Formula; Space group; System; Method; Remark; Result
Mn2Sn3O8; No. 15; -; ML-r2SCAN+U; without LO-TO splitting; highest-frequency Γ mode without LO–TO splitting 653 cm^-1
FeCo2P3; No. 189; (11-21) face; an ML model of the study of adsorption in HSE06+D4 (starting from r2SCAN's structures); -; adsorption energy E_ads of CO calculated using HSE06 with the D4 dispersion correction -1.82 eV
La6SnTe5; No. 12; -; ML-r2SCAN+rVV10; -; plasma energy ħω_p 3.84 eV
Sr3BeO4; No. 167; (11-20) face; ML-r²SCAN; -; surface energy 0.83 J/m^2
Li2Mg9Hg3; P-3m1; -; ML-r²SCAN; -; shear modulus G 23.2 GPa
Sc2Mg2Cu; No. 115; -; ML-PBEsol; -; room-temperature resistivity 41.4 μΩ cm
OsAs2(010)/cuprous oxide (111), lattice match 2; -; -; ML-r2SCAN+rVV10 with HSE06 band edges; -; VBO (OsAs2 relative to Cu2O) 0.03 eV
amorphous Al-Hf-W-Si-O-N (cation ratio Al:Hf:W:Si = 32:27:23:18, N/(N+O) = 0.25); -; -; ML-r2SCAN with HSE06's shift; "a learned potential made the glass; this method failed a lab check"; predicted Tauc optical gap 3.70 eV
zinc germanium arsenide (110) on a cubic tantalum nitride (100) substrate, lattice match 2; -; -; ML-r2SCAN+rVV10; this method failed a lab check; ideal work of separation (W_sep) 1.43 J/m^2
RbPt3In5Ga; No. 166; (0001) face; ML-r2SCAN+rVV10; -; WF 2.02 eV
HgIn2Se2S2; No. 216; (210) face; ML-r2SCAN+rVV10; -; surface energy 0.50 J/m^2
CuPd(110)–Ti-ended lead titanate (100) interface; -; -; ML-r2SCAN+rVV10; this method failed a lab check; separation work 1.38 J/m^2
monolayer phosphorene on Ir(110); -; -; ML-r2SCAN+rVV10; -; ideal work of separation (unrelaxed) 5.05 J/m^2
Pb2Ta2O7; No. 227; N incorporated on the O sublattice; ML-r2SCAN with HSE06 band edges; further charges may be stable; (0/-) charge transition level above the VBM 0.41 eV
rhodium monotelluride (10-10)/lanthanum oxyfluoride (100) interface; -; -; ML-r2SCAN+rVV10 with HSE06 band edges; this method failed a lab check; Schottky barrier height for electrons 4.65 eV
amorphous Si-Al-B-O-N (cation ratio Si:Al:B = 73:15:12, N/(N+O) = 0.06); -; -; ML-r2SCAN+rVV10; a learned potential made the glass; E_form -2.80 eV/atom
V3Cu/a-ZrO2 interface; -; -; ML-r²SCAN; a learned potential made the glass; work of separation W_sep without relaxation 3.09 J/m^2
Ba4As2Te; No. 122; (100) face; ML-RPBE; -; ΔE_H (RPBE) 0.59 eV
Ra3MoO6; No. 14; (010) face; ML-r2SCAN+U; -; surface energy 0.60 J/m^2
Hf5Ga3 on Si(001), with segregated Ir; -; -; ML-r²SCAN; -; interfacial energy γ -0.10 J/m^2
Ce3ZnGaS7; No. 173; calculated at 300 K; ML-r²SCAN; -; isotope-pure lattice thermal conductivity (LTC) 1.60 W/(m·K)
lanthanum lutetium oxide (100)/indium borate (10-14); -; -; ML-r2SCAN+rVV10 with HSE06 band edges; -; VBO (LaLuO3 relative to InBO3) 0.76 eV
Mn2HgSiTe2Se2; Fmm2; -; ML-r2SCAN+rVV10; without LO-TO splitting; highest-frequency Γ mode without LO–TO splitting 380 cm^-1
LuMnGa; No. 62; -; ML-r²SCAN; -; shear modulus G 57 GPa
TaVO5; No. 14; Mo incorporated on the Ta sublattice, defect formation energy minimized over growth conditions; ML-r2SCAN with HSE06 band edges; further charges may be stable; formation energy ΔEf with the Fermi level at the center of the bandgap -0.64 eV
vanadium aluminum carbide (0001) on a gold(111) substrate, lattice match 3; -; -; ML-r2SCAN+rVV10; this method failed a lab check; ideal work of separation (W_sep) 4.21 J/m^2
Y5Sn3 on SiGe(001); -; -; ML-r2SCAN with HSE06 band edges; this method failed a lab check; Schottky barrier height for electrons 0.34 eV
Ca3Zn2Fe(CO3)6; P-1; -; ML-r2SCAN+U and HSE06; -; high-frequency relative permittivity 2.85
Ba6GaPo2; No. 225; (331) face; ML-r2SCAN+rVV10; -; surface energy 0.41 J/m^2
matlockite-type SrIF; -; Sr self-interstitial; ML-HSE06; further charges may be stable; (+/0) charge transition level above the VBM 4.62 eV
LiNi2F5; No. 63; -; ML-r2SCAN and HSE06; -; static εr 5.35
copper indium sulfide (110)/AlGa3N4(010) [wurtzite (11-20)]; -; -; ML-r2SCAN+rVV10 with HSE06 band edges; -; VBO (CuInS2 relative to AlGa3N4) 1.15 eV